AlAuZn₃N₄ (P2₁/c, #14) by ML-DFT-r2SCAN -> estimated smallest direct gap 0.81 eV